ML-r2SCAN predicts that Ra$_2$GdNpO$_6$ [Fm-3m] has a CBM effective mass of 17.0 m0. ML-r2SCAN predicts that a Hf$_{12}$GaB$_3$P$_3$N(1 1 0) slab [Imm2] has a surface energy of 2.14 J m-2. ML-r2SCAN gives the Rh$_3$Ru–SiO$_2$ interface (remark: a learned potential made the glass; this method failed a lab check) a Φ$_m$,eff of 4.57 eV. an ML model of a dielectric-dependent hybrid + SOC gives the CaHfO$_3$/La$_{0.5}$Bi$_{0.5}$ScO$_3$ heterojunction (substrate: CaHfO$_3$(001)) (remark: this method failed a lab check) a valence band offset (CaHfO$_3$ relative to La$_{0.5}$Bi$_{0.5}$ScO$_3$) of -1.27 eV. ML-PBEsol + SOC gives Zr$_6$NiSb$_2$ [P-62m] a bulk resistivity at room temperature of 50 μΩ cm. ML-r2SCAN predicts that a-Cu$_{48}$W$_{40}$B$_{12}$ (at.%) (remark: a learned potential made the glass) has a volumetric mass density of 13.62 g/cm3. ML-r2SCAN with HSE06's shift gives non-crystalline In$_{19}$As$_{36}$Se$_6$S$_{39}$ (at.%) (remark: a learned potential made the glass; this method failed a lab check) a predicted band gap energy by the Tauc method of 1.44 eV. ML-HSE06 + SOC gives the GaAs$_{0.5625}$Sb$_{0.4375}$/In$_{0.75}$Al$_{0.125}$Ga$_{0.125}$As heterojunction (substrate: GaAs(110)) (remark: this method failed a lab check) a conduction band offset (In$_{0.75}$Al$_{0.125}$Ga$_{0.125}$As relative to GaAs$_{0.5625}$Sb$_{0.4375}$) of -0.40 eV.